1L-PtTe$_{2}$/RuAl(110); ML-r2SCAN+rVV10 with HSE06 band edges (remark: this method failed a lab check); n-type barrier height 0.96 eV
1L-InSe/NiSi$_{2}$(110); ML-r2SCAN+rVV10 with HSE06 band edges (remark: this method failed a lab check); n-type barrier height 0.52 eV
monolayer SnS2 on In(001); ML-r2SCAN+rVV10 with HSE06 band edges (remark: this method failed a lab check); n-type barrier height 0.20 eV
monolayer α-In2Se3 (tetrahedral In down) on Ga(010); ML-r2SCAN+rVV10 with HSE06 band edges (remark: this method failed a lab check); n-type barrier height 0.32 eV